Surrogate-model predictions

Task: estimate the ML-estimated r²SCAN+rVV10 result for R32 Ni3Se2(10-11) on P4/mmm PdHg(111).
Answer: work of separation 1.62 J/m^2

Task: estimate the ML-estimated r²SCAN+rVV10 result for a cubic SrMg(100)/cubic ZnGa2O4(100) stack (remark: this method failed a lab check: work of separation).
Answer: work of separation 3.42 J/m^2